# Surrogate-model predictions for materials that may not exist

Sn(100) on La-ended La2SiO5(010) (X1 oxyorthosilicate structure)
functional: ML-r2SCAN+rVV10
remark: this method failed a lab check
interfacial cleavage energy: 0.60 J m-2

BaSrMg2Pd in P4/mmm
functional: ML-DFT (r2SCAN)
bulk modulus B: 29.3 GPa

Cu2MgTiO4 in C2/m, (001) surface
functional: ML-r2SCAN+U
E_vac − E_VBM: 4.96 eV

TaC/GaN (10-10) Schottky contact
functional: ML-r2SCAN with HSE06 band edges
remark: this method failed a lab check
n-type SBH: 0.54 eV

ZrAg on AlSb(001)
functional: ML-r2SCAN with HSE06 band edges
remark: this method failed a lab check
n-type SBH: 0.81 eV

BaCaH2Cl2 in P4mm
functional: ML-hybrid DFT (HSE06)
estimated VBM–CBM gap: 4.67 eV

K2TlBSe3 in C2/c, temperature: 300
functional: ML-r2SCAN+rVV10
isotopically pure average lattice thermal conductivity at 300 K (r2SCAN, BTE): 0.37 W m⁻¹ K⁻¹

a-(Ta2O5)0.419(TiO2)0.279(TeO2)0.25(Y2O3)0.051
functional: ML-r2SCAN with HSE06's shift
remark: a learned potential made the glass; this method failed a lab check
estimated Tauc gap: 4.20 eV